Source of all values: a machine-learned model estimating the named method's output, not calculations or measurements. Some random noise has been added.

What does estimated DFT-r2SCAN give for the segregation energy (dopant energy at the best interface site minus that inside the semiconductor) of a single Ru interstitial at the interface between HfGe and SiGe(100) (remark: an idealized interface)? -1.59 eV.
In estimated DFT-r2SCAN, the energy of segregation (dopant at the optimal interface site minus dopant in the semiconductor) associated with one Be atom in place of a host Si atom in the interfacial region of Gd3Si5 (AlB2 type with ordered vacancies)/Si(110) (remark: an idealized interface) is -1.80 eV.
For a single vanadium interstitial at an interface site in the VNi2 (relaxed from COD 1523674)/Ge(100) stack (remark: an idealized interface), the dopant segregation energy (positive if the dopant prefers the semiconductor interior to every interface site) at the estimated DFT-r2SCAN level of theory is about -2.27 eV.
Applied to the As-on-Si substitution at the junction of MnSi and SiGe(100) (remark: an idealized interface), estimated DFT-r2SCAN gives the interface segregation energy as -1.2 eV.
System: a single H interstitial at the plane of contact between YSi (CrB type) and SiGe(100) (remark: an idealized interface); functional: estimated DFT-r2SCAN; interface segregation energy (lowest-energy interface site minus semiconductor bulk site): -1.7 eV.
For a system consisting of C at a site normally held by Ge at the interface between WSi2 (MoSi2 type) and Ge(110) (remark: an idealized interface), the estimated DFT-r2SCAN minimum segregation energy (interface minus semiconductor interior, at the most favourable site) is -0.92 eV.
For an interface between Re and Ge(100) containing Mg on the Ge sublattice (remark: an idealized interface), estimated DFT-r2SCAN gives the solute segregation energy (energy with the dopant at its preferred interface site less that with it in the semiconductor) as about -2.2 eV.
